Neural-network predictions for real and hypothetical materials (not simulated directly)

Formula  Theory  Remark  Conduction band offset (SrZrO$_3$ relative to Sr$_{0.5}$Pb$_{0.5}$Zr$_{0.5}$Hf$_{0.5}$O$_3$) [eV]
junction between Sr$_{0.5}$Pb$_{0.5}$Zr$_{0.5}$Hf$_{0.5}$O$_3$ and SrZrO$_3$, (001) orientation, at the in-plane lattice constant of SrTiO$_3$  an ML model of a dielectric-dependent hybrid+SOC  this method failed a lab check  0.58